Learned estimates of DFT results for possibly hypothetical materials:

Au<sub>3</sub>Mg<sub>6</sub>PdZn<sub>7</sub> (R-3)
functional: ML-r²SCAN
imaginary part of the interband dielectric function at 0.75 eV: 78